Approximate values: calculated results with some random noise added.

Turning to a trigonal La2O3(0001)/La2SiO5(100) junction, the approximate r²SCAN+rVV10 with HSE06 band edges ΔEc (La2O3 relative to La2SiO5) amounts to 0.6 eV.
Going by approximate DFT (r2SCAN), the segregation energy E_seg from the In0.5Ga0.5As interior for Cd in place of Ga or In at the interface of In0.5Ga0.5As on InP(001) (1.43×10¹⁴ per cm²) should be 0.06 eV.
The predicted ΔEv (ZrNBr relative to TiNBr) for a TiNBr/ZrNBr heterobilayer (remark: this method failed a lab check: barrier for holes), using approximate r²SCAN+rVV10 with HSE06 band edges, is 0.02 eV.
Going by approximate DFT (r2SCAN), the pairing energy (V(Hf)^4- + V(O)^0 → (V(Hf)–V(O))^4-, positive means attraction) for the V(Hf)–V(O) complex in ordered Hf0.5Zr0.5O2 (Pc, no. 7, ordered alloy) (remark: v_Hf–v_O(-4) may not be converged; v_Hf can rearrange into a lower defect) should be 0.14 eV.
According to approximate DFT (r2SCAN), the ε(-/2-) − Ev for the O(N)–V(Al) complex in aluminium nitride equals about 2.06 eV.
The value we adopt for the approximate r²SCAN+rVV10 work of separation (WoS) of Ti2O3(01-12) on top of CoAl(110) is about 1.81 J/m2.
The segregation energy E_seg from the GaAs interior for H_i at the Al0.25Ga0.75As/GaAs(001) heterointerface (2D concentration of 1.56×10¹⁴ atoms per cm²), according to approximate DFT (r2SCAN), is 0.0 eV.
What does approximate hybrid DFT (HSE06) give for the relative energy (substituting for In in atomic layer 3 of InP, vs. main interface site) of the Si-on-Al or Si-on-In substitutional defect at the interface of In0.5Al0.5As on (001) InP (2D concentration of 1.43×10¹⁴ atoms per cm²)? about 0.03 eV.
[approximate hybrid DFT (HSE06)] The pairing energy (neutral pair from neutral constituents, positive means attraction) for O on P's site next to a vacancy of P in zinc-blende InP (F-43m) (remark: the host may rearrange around O_P–v_P(0)) is 1.39 eV.
